Learned estimates of DFT results for materials that may not exist (not simulated directly):

a hexagonal InN(0001)A/orthorhombic GeAsSe(001) junction was studied in ML-r2SCAN+rVV10 with HSE06 band edges, where its hole barrier from InN into GeAsSe equals -0.43 eV.
Within ML-r2SCAN+rVV10, cubic Au(111) on top of cubic CaTe(100) (remark: this method failed a lab check) is found to have an ideal work of separation of 0.96 J m⁻².
Within ML-r2SCAN+rVV10, Eu2TeBr2 (R-3m) is found to have a formation energy from the elements of -2.11 eV/atom.
Within ML-DFT-r2SCAN, the (103) surface of ZrNiGeAs (P4/nmm) is found to have an electron work function of 4.36 eV.
Sn12Ni4Sc3Y6Te2 (No. 12) was studied in ML-DFT-r2SCAN, where its intraband plasma frequency equals 2.60 eV.
C11H8Br3O7Re (No. 2) was studied in ML-r2SCAN+rVV10, where its me* equals 10.4 m_0.
Within ML-r2SCAN with HSE06's shift, amorphous Cu55Zn38La7 oxide (remark: a learned potential made the glass; this method failed a lab check) is found to have a predicted Tauc bandgap Eg of 2.96 eV.
Within ML-DFT-r2SCAN, crystalline Ta3ZrN4 on amorphous Al2O3 with 4.5 O/nm² between them (remark: a learned potential made the glass; this method failed a lab check) is found to have a WF_eff of 4.78 eV.
Fm-3m ThO2(110) on F-43m InSb(110) was studied in ML-r2SCAN+rVV10 (remark: this method failed a lab check), where its ideal work of separation equals 0.55 J m⁻².
Within ML-DFT-r2SCAN, glassy 76.2Al2O3·14.3La2O3·9.5SrO (remark: a learned potential made the glass) is found to have a static relative permittivity of 11.2.
The (22-1) surface of Na3Hf3Sc9O22 (C2/m) was studied in ML-r2SCAN+rVV10, where its ionization energy equals 5.82 eV.
Within ML-DFT-r2SCAN, AlZr5Si2N (No. 1) is found to have an intraband plasma frequency of 2.39 eV.